Estimated by a model fitted to DFT

ML-estimated r2SCAN+rVV10 predicts that a TaRu(110) [P4/mmm]/Cs<sub>2</sub>P<sub>3</sub>(111) [Fmmm] stack (remark: this method failed a lab check: work of separation) has a work of separation W<sub>sep</sub> of 1.89 J/m2. ML-estimated r2SCAN+rVV10 predicts that Fd-3m PrMg2(110) on R-3m PtCoO2(01-12) has a work of separation W<sub>sep</sub> of 3.31 J/m2. ML-estimated r2SCAN+rVV10 predicts that Pnma Ni2Si(100) on P-6m2 TaN(10-11) has a work of separation W<sub>sep</sub> of 4.46 J/m2. ML-estimated r2SCAN+rVV10 gives an In<sub>6</sub>WO<sub>12</sub>(12-3-1) [R-3]/NiF<sub>2</sub>(110) [P4<sub>2</sub>/mnm] stack a work of separation W<sub>sep</sub> of 1.08 J/m2.